Estimates, from a fitted model

For each compound: ML-estimated elastic stiffness c_33 [GPa]; ML-estimated atomic volume [Å³ per atom]; ML-estimated modulus of elasticity [GPa]; ML-estimated thermal conductivity [W m⁻¹ K⁻¹]; ML-estimated enthalpy of formation ΔH_f [eV/at.]
VSeF₇ | 41.7 14.60 25 1.05 -2.27
MnH₂ (manganese(II) hydride) | 157 7.64 110 13.4 -0.12
AlAsS₄ | 35.6 24.1 29 2.80 -0.58
Ta₂Nd₃N₅S₂ | 238 15.73 200 2.99 -1.74
Lu1.94Gd0.06Ge2O7 | 259 12.77 170 4.29 -2.91
NiTbGe₂N₄ | 290 12.20 200 6.3 -0.59
Li₃Ge | 65 15.81 58 15.4 -0.36
MgBrF | 48.9 18.67 59 3.77 -2.82
LuCd2Ni2C | 197 15.20 140 20.5 -0.28
Al₀.₈₁Sc₀.₁₉N | 291 10.91 250 7.9 -1.71
RbPF₆ (rubidium hexafluorophosphate) | 30.9 15.03 17 1.50 -3.00
Pt₅Al₄Fe (P4/mmm) | 293 14.30 200 18.6 -0.87
F₂ (P6₃/mmc) | 10.6 15.11 9 2.47 -0.22
TiSi2O6 | 220 11.80 180 6.6 -3.16
Sn₀.₉Ba₀.₁O₂ (P4₂/mnm) | 381 12.43 230 33.9 -2.09
ZnIF | 28.0 24.1 29 1.63 -1.64